Estimates for ideal, clean interfaces

Pm-3m Ti3InN(111) on R-3 NiTiO3(0001); ML-estimated r²SCAN+rVV10 (remark: this method failed a lab check: work of separation); work of separation 2.68 J/m²
C2/c Cu6Sn5(110) on Fm-3m Al(111); ML-estimated r²SCAN+rVV10; work of separation 1.8 J/m²
Ir (100) deposited on ZrTe<sub>5</sub> (010); ML-estimated r²SCAN+rVV10; work of separation 2.01 J/m²
Pm-3m VIr3(110) on Pm-3m SrHg(110); ML-estimated r²SCAN+rVV10; work of separation 3.15 J/m²
Si<sub>2</sub>N<sub>2</sub>O (110) deposited on SrCu<sub>2</sub>O<sub>2</sub> (100); ML-estimated r²SCAN+rVV10; work of separation 2.41 J/m²
Ti<sub>2</sub>AlN (10-10) deposited on hexagonal Si<sub>3</sub>N<sub>4</sub> (11-20); ML-estimated r²SCAN+rVV10 (remark: this method failed a lab check: work of separation); work of separation 3.39 J/m²
P6/mmm LaCu2(0001) on Fd-3m LaPt2(111); ML-estimated r²SCAN+rVV10; work of separation 2.58 J/m²
I-42m V3S(100) on Fm-3m BaSe(100); ML-estimated r²SCAN+rVV10 (remark: this method failed a lab check: work of separation); work of separation 1.43 J/m²
HfW<sub>2</sub> (111) deposited on TlBiTe<sub>2</sub> (0001); ML-estimated r²SCAN+rVV10 (remark: this method failed a lab check: work of separation); work of separation 2.17 J/m²
Ti<sub>2</sub>AlC (0001) deposited on BaCl<sub>2</sub> (001); ML-estimated r²SCAN+rVV10 (remark: this method failed a lab check: work of separation); work of separation 0.96 J/m²
MgO<sub>2</sub>H<sub>2</sub> (0001) deposited on hexagonal MoTe<sub>2</sub> (0001); ML-estimated r²SCAN+rVV10; work of separation 0.23 J/m²
KErS<sub>2</sub> (0001) deposited on ScPO<sub>4</sub> (100); ML-estimated r²SCAN+rVV10; work of separation 0.34 J/m²
CuS (0001) deposited on PrHg (111); ML-estimated r²SCAN+rVV10; work of separation 3.17 J/m²
Fddd TiSi2(001) on P4/mmm MnPt(001); ML-estimated r²SCAN+rVV10; work of separation 3.59 J/m²
CuAu (101) deposited on hexagonal CdSe (10-10); ML-estimated r²SCAN+rVV10 (remark: this method failed a lab check: work of separation); work of separation 1.01 J/m²
Os (0001) deposited on GaF<sub>3</sub> (01-12); ML-estimated r²SCAN+rVV10 (remark: this method failed a lab check: work of separation); work of separation 0.84 J/m²